Formula  Method  Remark  Work of separation (WoS) [J/m^2]
Ta (110)/YVO4 (100) interface  ML-r2SCAN+rVV10  this method failed a lab check  1.8
RuAl (110)/Ni2Si (100) interface  ML-r2SCAN+rVV10  this method failed a lab check  3.9
Sc(0001) on Pt-ended PtCoO2(0001) (delafossite structure)  ML-r2SCAN+rVV10  this method failed a lab check  6.1
Tl (0001)/Ga-ended Ti2GaC (0001) interface  ML-r2SCAN+rVV10  this method failed a lab check  1.3
Li (110)/RuB2 (210) interface  ML-r2SCAN+rVV10  this method failed a lab check  2.7
Ag(111) on Ca-ended CaZrO3(010) (orthorhombic perovskite structure)  ML-r2SCAN+rVV10  this method failed a lab check  0.8
TiAl (101)/C-ended W2C (110) interface  ML-r2SCAN+rVV10  this method failed a lab check  3.8
Rh (111)/Al-ended Ta2AlC (0001) interface  ML-r2SCAN+rVV10  this method failed a lab check  5.2